Task: estimate the ML-r²SCAN+rVV10 result for tetragonal PbF4 (001) on cubic SrO (100) (remark: this method failed a lab check).
Answer: work of separation 1.10 J/m²

Task: estimate the ML-HSE result for C24H30F8N2O6 (P-1).
Answer: estimated band gap 4.83 eV

Task: estimate the ML-r²SCAN result for amorphous 88.9SiO2·11.1Y2O3 (remark: a learned potential made the glass).
Answer: static dielectric constant 6.02

Q: What does an ML model of the study of a defect (r²SCAN+rVV10, against HSE06's band edges, with one trapped carrier's self-interaction removed) give for a zinc-for-magnesium substitution in ordered Mg0.75Cd0.25Se (P-43m) (remark: further charges may be stable)?
A: The defect's formation energy in mid-gap, under the growth that favours it is 0.05 eV.

Task: estimate the ML-r²SCAN result for Bi3Ga9ZnTaZr6 (P1).
Answer: shear modulus 58 GPa

Q: What does ML-r²SCAN+rVV10 give for bilayer CrPSe4 (remark: this method failed a lab check)?
A: The work of separation is 0.266 J/m².

Task: estimate the ML-r²SCAN result for the (010) surface of K3TaNb2Al6O18 (Pc).
Answer: ionization energy 5.76 eV

Q: What does ML-r²SCAN give for Cs3OCl (Pm-3m)?
A: The formation energy is -1.57 eV/atom.

Q: What does ML-r²SCAN give for Ag5(AsO4)Se (P4/nmm)?
A: The hole mass is 0.80 m_e.

Q: What does ML-r²SCAN give for a ZnMo31(110) slab (Fm-3m)?
A: The surface energy is 2.96 J/m2.

Q: What does ML-r²SCAN give for YGd3O6 (Cmc21)?
A: The shear modulus is 58 GPa.

Q: What does ML-r²SCAN give for Nb3Sr4Ge7 (C2221)?
A: The formation energy is -0.52 eV/atom.

Q: What does ML-r²SCAN+rVV10 with HSE06 band edges give for the orthorhombic Cu2CdSiS4 (010)/rhombohedral Sr3V2O8 (0001) interface?
A: The valence offset (film less substrate) is 0.96 eV.

Q: What does ML-r²SCAN give for the (010) surface of Ba5In4Te4S7 (Imm2)?
A: The surface energy is 0.37 J/m2.

Q: What does ML-r²SCAN+rVV10 with HSE06 band edges give for P-4m2 AlInAs2(001) [zincblende (100)] on P-4m2 AlInP2(001) [zincblende (100)]?
A: The valence offset (film less substrate) is 0.36 eV.

Q: What does ML-r²SCAN with HSE06's shift give for a-Ge25Sb8Te39S28 (remark: a learned potential made the glass; this method failed a lab check)?
A: The estimated Tauc gap is 0.87 eV.

Q: What does an ML model of the study of adsorption in HSE06 (starting from r²SCAN's structures) give for the (110) surface of TiC2 (P42/mnm)?
A: The adsorption energy of CO by HSE06 is -0.93 eV.

Q: What does ML-r²SCAN+rVV10 give for single-layer PtS2 supported on As (0001)?
A: The unrelaxed work of separation is 0.28 J/m².

Task: estimate the ML model of a dielectric-dependent hybrid + spin-orbit coupling result for the NaNbO3/KTaO3 heterojunction on GdScO3(001) (remark: this method failed a lab check).
Answer: hole barrier from the first layer into the second 0.19 eV

Q: What does ML-r²SCAN+rVV10 with HSE06 band edges give for the interface between TiN (001) and MgSiN2 (100)?
A: The electron barrier is 2.82 eV.

Q: What does ML-HSEsol give for BiSc7La24N32 (P21)?
A: The estimated band gap is 1.23 eV.

Task: estimate the ML-HSE result for Pt2Cd2ErLa5O15 (Cmmm) (remark: 4f levels left out).
Answer: estimated band gap 3.30 eV

Q: What does ML-HSE give for CdK2Te2 (Ibam)?
A: The estimated band gap is 2.70 eV.

Task: estimate the ML model of the study of a defect (r²SCAN, against HSE06's band edges) result for interstitial hydrogen in ordered In1.5Ga1.5Au5O12 (Ia-3d) (remark: further charges may be stable).
Answer: defect's formation energy in mid-gap, under the growth that favours it 0.46 eV

Task: estimate the ML-r²SCAN+rVV10 result for a neutral silver vacancy defect in Au5AgSe3 (C2/m) (Ag-rich).
Answer: formation energy 0.56 eV

Q: What does ML-r²SCAN give for Pt3Al5Np2 (P4mm)?
A: The bulk modulus is 120 GPa.

Q: What does ML-r²SCAN give for an InP2(110) slab (Pna21) (from the bulk band edges)?
A: The ionization energy is 5.17 eV.

Task: estimate the ML-r²SCAN+rVV10 result for orthorhombic AlInN2 (100) [wurtzite (11-20)] on tetragonal HfO2 (100) (remark: this method failed a lab check).
Answer: work of separation 2.06 J/m²

Q: What does ML-r²SCAN give for the HfSiO4/Mo3Sn interface, interfacial oxygen 4.5 nm⁻² (remark: a learned potential made the glass; this method failed a lab check)?
A: The effective work function is 4.75 eV.

Task: estimate the ML-r²SCAN result for a dilute Al solute in Au (Fm-3m).
Answer: heat of solution from its element -0.82 eV

Q: What does ML-r²SCAN+U give for ordered K0.5Na0.5NiO2 (P21/c)?
A: The hole mass is 3.22 m_e.

Q: What does ML-r²SCAN+rVV10 with HSE06 band edges give for monolayer MoSSe (S side down) on Y(0001) (remark: this method failed a lab check)?
A: The electron barrier is 0.57 eV.